Machine-learning estimates (not calculations).

crystal & space group & method & result \\
\hline
Mg2TiZn2Ge3O12 & C2 & ML-r²SCAN & Young's modulus of elasticity 153 GPa \\
Mg2FZn6 & P6/mmm & ML-r²SCAN & lowest of the three principal unscreened plasma energies 6.1 eV \\